{"formula": "Hf2MgSnCl8", "sg": "P21/c, #14", "xc": "ML-r²SCAN+rVV10", "predicted E_gap [eV]": 1.12}
{"formula": "Al3TaO6", "sg": "P63/mmc, #194", "xc": "ML-r²SCAN+rVV10", "formation energy [eV atom⁻¹]": -3.07}